Estimated by a model fitted to DFT

With surrogate r2SCAN+rVV10, we obtain for R-3m Bi2Se3(0001) with an Immm Rb2PtS2(011) overlayer a work of separation (WoS) of 0.35 J m⁻². Calculations on R-3m Al4C3(0001) on Fdd2 Au2O3(100) with surrogate r2SCAN+rVV10 yield a work of separation (WoS) of 2.26 J m⁻².